Estimates for ideal, clean interfaces

## NdB3O6(10-1) (C2/c)/AgCuS(010) (Cmcm) junction
ML-r2SCAN+rVV10 results
work of separation (WoS): 0.45 J/m^2

## Pt2Si(101) (I4/mmm)/NdCd(111) (Pm-3m) junction
ML-r2SCAN+rVV10 results
work of separation (WoS): 3.04 J/m^2

## Pnma LaRhO3(001) on P-3m1 Ho2O2Se(01-11)
ML-r2SCAN+rVV10 results
work of separation (WoS): 1.38 J/m^2

## MnSb(10-10) (P63/mmc)/Cu2ZnGeTe4(001) (I-4) junction
ML-r2SCAN+rVV10 results
remark: this method failed a lab check: work of separation
work of separation (WoS): 0.9 J/m^2